Estimated by a model fitted to DFT

diamond-cubic Ge (space group Fd3̄m, #227), complex of substitutional Mn and substitutional P; ML-hybrid DFT (HSE06) (remark: shallow levels aren't counted); charge-state transition level (0/+1) referenced to the VBM: 0.19 eV
monoclinic HfO₂ (space group P2₁/c, #14), complex of a substitutional Al impurity at the Hf site and a substitutional Lu impurity at the Hf site; surrogate hybrid DFT (HSE06) (remark: shallow levels aren't counted); charge-state transition level (-2/0) referenced to the VBM: 1.43 eV
monoclinic ZrO₂ (space group P2₁/c, #14), complex of a substitutional Ba impurity at the Zr site and a substitutional Cl impurity at the O site; ML-hybrid DFT (HSE06); E_b for (Ba_Zr–Cl_O)⁻² formed from Ba_Zr⁻² + Cl_O⁰ (energy cost of separating the pair): 0.89 eV
wurtzite ZnO, migration of the Ti interstitial, q=+4; estimated DFT (r2SCAN); migration barrier: 1.42 eV
hexagonal La₂O₃, complex of a substitutional N impurity at the O site and a substitutional Na impurity at the La site; surrogate hybrid DFT (HSE06) (remark: shallow levels aren't counted); charge-state transition level (+2/+3) referenced to the VBM: 1.61 eV
diamond-cubic Si, migration of the Pd interstitial, q=+1; estimated DFT (r2SCAN); migration barrier: 0.26 eV
rutile TiO₂ (space group P4₂/mnm, #136), complex of a substitutional I impurity at the O site and a H interstitial defect; surrogate hybrid DFT (HSE06) (remark: shallow levels aren't counted); charge-state transition level (+2/+4) referenced to the VBM: 0.63 eV
β-Ga₂O₃, diffusion of Ga-site Re via Ga vacancies, q=-4; ML-predicted DFT (r2SCAN); migration barrier: 2.43 eV
CuAu-I ordered InGaAs₂ (space group P4̄m2, #115), complex of a substitutional Fe impurity at the Ga site and a vanadium interstitial defect, alloy in an ordered configuration; ML-predicted hybrid DFT (HSE06) (remark: shallow levels aren't counted); charge-state transition level (+1/+2) referenced to the VBM: 0.21 eV
zinc-blende InP (space group F4̄3m, #216), complex of a substitutional C impurity at the In site and a substitutional S impurity at the P site; ML-predicted hybrid DFT (HSE06); E_b for E_F = E_v + E_g/2 (energy cost of separating the pair): -0.12 eV
4H-SiC, diffusion of C-site Sn via C vacancies, q=0; ML-hybrid DFT (HSE06); migration barrier: 5.76 eV
zinc-blende GaSb, diffusion of Ga-site B via Ga vacancies, q=0; surrogate DFT (r2SCAN); migration barrier: 2.06 eV
bixbyite Y₂O₃, complex of a substitutional Cu impurity at the Y site and a H interstitial defect; estimated hybrid DFT (HSE06); E_b for (Cu_Y–Hᵢ)⁺¹ formed from Cu_Y⁰ + Hᵢ⁺¹ (energy cost of separating the pair): 0.82 eV
alpha-quartz SiO₂, complex of a substitutional Cd impurity at the Si site and a C interstitial defect; surrogate hybrid DFT (HSE06); E_b for (Cd_Si–Cᵢ)⁻⁴ formed from Cd_Si⁻² + Cᵢ⁻² (energy cost of separating the pair): -1.72 eV
wurtzite BeO, migration of the Mo interstitial, q=+3; surrogate DFT (r2SCAN); migration barrier: 2.24 eV
monoclinic InGaZnO₄ (space group P2/m, #10), complex of a substitutional Ba impurity at the Ga site and a substitutional Mg impurity at the Zn site, alloy in an ordered configuration; ML-hybrid DFT (HSE06); E_b for E_F = E_v + E_g/2 (energy cost of separating the pair): 0.03 eV
cubic C (space group Fd3̄m, #227), Ge–vacancy pair; ML-estimated hybrid DFT (HSE06); E_b for (Ge_C–v_C)⁻¹ formed from Ge_C⁰ + v_C⁻¹ (energy cost of separating the pair): 6.71 eV
wurtzite GaN, complex of a substitutional Be impurity at the Ga site and interstitial N; ML-predicted hybrid DFT (HSE06); E_b for n-type limit, E_F = E_c (energy cost of separating the pair): 0.34 eV
rutile GeO₂, migration of the W interstitial, q=+2; surrogate DFT (r2SCAN); migration barrier: 2.12 eV
bcc Nb, migration of the He interstitial; surrogate DFT (r2SCAN); migration barrier: 0.15 eV
cubic MgO (space group Fm3̄m, #225), complex of a substitutional Be impurity at the Mg site and a missing Mg atom; ML-predicted hybrid DFT (HSE06) (remark: shallow levels aren't counted); charge-state transition level (-1/0) referenced to the VBM: 0.87 eV
monoclinic HfZrO₄ (space group Pc, #7), complex of a substitutional Ga impurity at the Hf site and a substitutional In impurity at the Hf site, alloy in an ordered configuration; surrogate hybrid DFT (HSE06) (remark: shallow levels aren't counted); charge-state transition level (-2/0) referenced to the VBM: 1.18 eV
c-BN, complex of a substitutional C impurity at the B site and a substitutional Mg impurity at the B site; estimated hybrid DFT (HSE06); E_b for neutral defects (energy cost of separating the pair): 5.8 eV
Cu2O (space group Pn-3m), C on O's site next to Mg on Cu's site; ML-estimated hybrid DFT (HSE06); E_b for n-type limit, E_F = E_c (energy cost of separating the pair): 0.78 eV